| Compound | Symmetry | Functional | Remark | d ln μ/d ln V of the magnetic moment μ |
|---|---|---|---|---|
| BaCaCoF7 | Pnma | ML-r2SCAN+U | - | -0.01 |
| Y6VSe2 | I-4m2 | ML-r2SCAN | - | 1.14 |
| TaNi2Cr | P-31m | ML-r2SCAN | - | 2.11 |
| Ba3YCu2Ni6 | Cm | ML-r2SCAN | - | 2.76 |
| Na2Mn2O7 | Fdd2 | ML-r2SCAN+U | - | 0.16 |
| SrCoAl5 | P4/mmm | ML-r2SCAN | - | 4.72 |
| ZrTiCo | Imma | ML-r2SCAN | - | 7.75 |
| CuReF6 | P-1 | ML-r2SCAN | - | 0.02 |
| Ta2VCo3Pb3S8 | P-43m | ML-r2SCAN | - | 0.98 |
| Ti2Cu3Al | P-3m1 | ML-r2SCAN | - | 1.02 |
| BaMnWO6 | C2 | ML-r2SCAN+U | - | 0.25 |
| VMnGa | I4mm | ML-r2SCAN | - | 1.14 |
| Sc3Ga4Co9Ru3 | Immm | ML-r2SCAN | - | 1.44 |
| MgIn3GaCo4Ge3 | P-3m1 | ML-r2SCAN | - | 4.88 |
| Ni6AlGe | P-6m2 | ML-r2SCAN | - | 3.95 |
| CrTa3Se6 | P1 | ML-r2SCAN | - | 0.68 |
| MnCrTeO6 | P63/m | ML-r2SCAN+U | - | 0.23 |
| Bi2MoO5 | I41/amd | ML-r2SCAN+rVV10 | - | 0.40 |
| AgCrRh6 | P4/mmm | ML-r2SCAN | - | 2.09 |
| MgTa4Ru5 | P4/mmm | ML-r2SCAN | - | 4.69 |
| Fe3Co2PdAs3 | Amm2 | ML-r2SCAN | - | 1.11 |
| TmCo2Sb | Cmcm | ML-r2SCAN | 4f moments left out | 1.31 |
| TaCoIrAl | F-43m | ML-r2SCAN | - | 0.40 |
| Mn5SnO8 | C2 | ML-r2SCAN+U | - | 0.17 |
| NaBa2CrF8 | P21/c | ML-r2SCAN+U | - | 0.00 |
| FePd6Pt5 | Immm | ML-r2SCAN | - | 0.45 |
| Ba3LaIr2O9 | P63/mmc | ML-r2SCAN | - | 0.45 |
| Nb2Fe7O18 | P-1 | ML-r2SCAN+U | - | 0.18 |
| Co2TlAs2 | I4/mmm | ML-r2SCAN | - | 2.34 |
| Bi12MnO20 | I222 | ML-r2SCAN+U | - | 0.14 |
| Mg2Fe8P | P4/mmm | ML-r2SCAN | - | 0.64 |
| BaCd21MoAu3O40 | P-1 | ML-r2SCAN | - | 0.26 |